Surrogate-model predictions

[ML-predicted DFT-HSE06] zinc-blende GaAs [F-43m], Ni on Ga's site next to interstitial H (remark: shallow levels aren't counted): transition level above valence band (0/-2) = 1.31 eV
[ML-predicted DFT-HSE06] antiferrodistortive SrTiO3, Ca_Ti–C_Sr (remark: shallow levels aren't counted): transition level above valence band (0/-2) = 2.47 eV
[ML-estimated DFT-HSE06] corundum (Al2O3), O_i–O_Al (remark: shallow levels aren't counted): transition level above valence band (-3/-5) = 5.99 eV
[ML-estimated DFT-HSE06] HfO2 [Pca21], Ba on Hf's site next to a vacancy of Hf (remark: shallow levels aren't counted): transition level above valence band (0/-2) = 1.69 eV
[estimated DFT-HSE06] zincblende GaSb [F-43m], O_i–Ga_Sb (remark: shallow levels aren't counted): transition level above valence band (0/-1) = 0.3 eV
[estimated DFT-HSE06] InGaZnO4 [P2/m], Na on Zn's site next to a vacancy of Zn, an ordered alloy (remark: shallow levels aren't counted): transition level above valence band (0/-3) = 1.7 eV
[ML-predicted DFT-HSE06] HfZrO4 [Pc], Fe on Hf's site next to interstitial Mn, an ordered alloy (remark: shallow levels aren't counted): transition level above valence band (-3/-4) = 5.42 eV
[ML-predicted DFT-HSE06] rutile SnO2 [P42/mnm], Si on Sn's site next to Ti on Sn's site (remark: shallow levels aren't counted): transition level above valence band (+2/+1) = 0.2 eV